Crystal & Functional & Remark & Work of separation W_sep without relaxation [J/m2] \\
\hline
amorphous HfO₂/crystalline HfTaC₂ interface & ML-DFT-r2SCAN & a learned potential made the glass & 2.04 \\
amorphous HfO₂/largely disordered CaNb interface & ML-DFT-r2SCAN & a learned potential made the glass & 3.51 \\
amorphous ZrO₂/Nb₃Tl interface & ML-DFT-r2SCAN & a learned potential made the glass & 1.48 \\
amorphous HfSiO₄/crystalline Ir₃AlN₄ interface, with 4.5 interfacial O atoms per nm² & ML-DFT-r2SCAN & a learned potential made the glass & 2.29 \\
amorphous ZrO₂/W₃Al interface & ML-DFT-r2SCAN & a learned potential made the glass & 2.66 \\
crystalline Ta3CdN4 on amorphous HfO2 & ML-DFT-r2SCAN & a learned potential made the glass & 1.17 \\
amorphous ZrO₂/Cu₃Ta interface & ML-DFT-r2SCAN & a learned potential made the glass & 1.55 \\
Sr on amorphous HfSiO4 with 4.5 O/nm² between them & ML-DFT-r2SCAN & a learned potential made the glass & 2.58 \\
amorphous HfO₂/largely disordered SrTi interface & ML-DFT-r2SCAN & a learned potential made the glass & 3.43 \\
crystalline TaZrN2 on amorphous Al2O3 with 7 O/nm² between them & ML-DFT-r2SCAN & a learned potential made the glass & 4.07 \\
crystalline W3Sc on amorphous HfO2 & ML-DFT-r2SCAN & a learned potential made the glass & 3.78 \\
amorphous HfO₂/Bi₃Tl interface & ML-DFT-r2SCAN & a learned potential made the glass & 0.30 \\
amorphous Al₂O₃/AlPt interface & ML-DFT-r2SCAN & a learned potential made the glass & 1.76 \\
amorphous Al₂O₃/crystalline Ti₃LuN₄ interface & ML-DFT-r2SCAN & a learned potential made the glass & 1.39 \\
amorphous Al₂O₃/MnTa interface & ML-DFT-r2SCAN & a learned potential made the glass & 2.81 \\
amorphous HfSiO₄/IrNb interface & ML-DFT-r2SCAN & a learned potential made the glass & 2.04 \\